Learned estimates of DFT results for real and hypothetical materials

We ran ML-r2SCAN on a dilute solid solution of titanium in Pd and found that its ΔH$_{sol}$ (elemental solute reference) is -3.23 eV.
When hexagonal LaCuGe (P6$_3$/mmc) is calculated with ML-r2SCAN, the bulk modulus is 83 GPa.
When a dilute solid solution of gallium in hexagonal Al (P6/mmm) is calculated with ML-r2SCAN, the ΔH$_{sol}$ (elemental solute reference) is 0.35 eV.
When melt-quenched amorphous As$_{22}$Si$_{18}$Se$_{60}$ is calculated with ML-r2SCAN+D3 (remark: a learned potential made the glass), the formation energy E$_f$ is -0.22 eV/atom.